Estimates, from a fitted model

For each compound: ML-estimated lattice constant c [ångströms]; ML-estimated Young modulus [GPa]; ML-estimated heat conductivity [W m⁻¹ K⁻¹]; ML-estimated Hill shear modulus [GPa]
Zr0.98La0.02O1.9804 (space group P42/nmc): 5.57 203 5.1 78
K₀.₄₉Rb₂.₅₁Sb₂Au₃ (space group R3̄m, rhombohedral): 24.65 25.1 0.64 9.6
Rb₀.₈Cs₀.₂Pb₂Br₅ (space group I4/mcm, tetragonal): 15.10 20.0 0.318 7.9
YPt₂As₂ (space group P4/nmm, tetragonal): 9.47 101 13.1 36.1
NaScMo₃O₈ (space group P3m1, trigonal): 9.18 184 4.91 71
Ti₀.₇W₀.₃B₂ (space group P6/mmm, hexagonal): 3.659 601 72 261
Ca₂HfSe₂S₂ (space group I4/mmm, tetragonal): 14.74 71 1.57 28.3
SrFe₂Sb₂ (space group I4/mmm, tetragonal): 12.48 63 2.12 24.2
KTe₂Au₃ (space group P3̄m1, trigonal): 6.64 23.8 1.16 9.2
Sr₀.₉₆Ba₀.₀₄ZnPF (space group P4/nmm, tetragonal): 9.60 94 2.54 38.5
NdTaSb₃ (space group P6₃/mmc, hexagonal): 7.61 97 8.7 37.5
GeIr₀.₀₁Pt₀.₉₉ (space group P6₃/mmc, hexagonal): 7.32 159 16.9 58
LuScO₃ (space group R3̄c, rhombohedral): 14.78 231 4.11 90
SmCoSiNi3 (space group P6/mmm): 4.569 180 16.8 67
Na3RuO4 (space group P4122): 7.83 91 3.51 35.7
CeGe₆Ru₄ (space group I4̄2m, tetragonal): 8.13 204 3.48 81
Eu2Mg3Ag9P7 (space group P-6): 5.21 81 1.61 31.3
NbAl₀.₉₄Fe₀.₀₆O₄ (space group I4₁/amd, tetragonal): 7.99 235 2.72 85
Lu₅Ni₃ (space group P6₃/mcm, hexagonal): 7.79 69 8.6 24.7
Hf₀.₅Zr₀.₅Cu₀.₁Se₂ (space group P3̄m1, trigonal): 10.42 57 2.05 23.6
ZrTc₂P₂ (space group I4/mmm, tetragonal): 10.05 286 21.3 112
MgCsO (space group P4/nmm, tetragonal): 10.50 29.5 2.97 11.7
Sr₃Tb₂Br₂O₅ (space group I4/mmm, tetragonal): 20.35 92 1.89 37.1
NaAuC₂N₂ (space group R3̄, rhombohedral): 10.50 24.1 1.94 9.5